Surrogate-model predictions

At the ML-predicted r2SCAN+rVV10 level, Pm-3m BaMoO3(100) on Fm-3m CdO(100) (remark: this method failed a lab check: work of separation) shows a work of separation W_sep of 1.77 J m⁻².
According to ML-predicted r2SCAN+rVV10, P4/mmm PdHg(110) on R-3m NaHF2(01-12) (remark: this method failed a lab check: work of separation) has a work of separation W_sep of 0.25 J m⁻².
At the ML-predicted r2SCAN+rVV10 level, VB(101) covered by Ir(001) (remark: this method has passed no lab check, and failed one on pairs that react) shows a work of separation W_sep of 5.41 J m⁻².
According to ML-predicted r2SCAN+rVV10, MoN(10-10) on Pt(100) has a work of separation W_sep of 4.2 J m⁻².
According to ML-predicted r2SCAN+rVV10, Pb(111) on C(0001) (graphite structure) (remark: this method failed its lab check) has a work of separation W_sep of 0.36 J m⁻².
At the ML-predicted r2SCAN+rVV10 level, TiRu(111) on CoSi2(110) shows a work of separation W_sep of 4.48 J m⁻².
At the ML-predicted r2SCAN+rVV10 level, InTaO4(−111) covered by Ta(110) (remark: this method failed a lab check: a work of adhesion's change between two substrates) shows a work of separation W_sep of 2.67 J m⁻².
According to ML-predicted r2SCAN+rVV10, Pm-3m HoTl(110) on Cmcm DyCl3(021) (remark: this method failed a lab check: work of separation) has a work of separation W_sep of 1.14 J m⁻².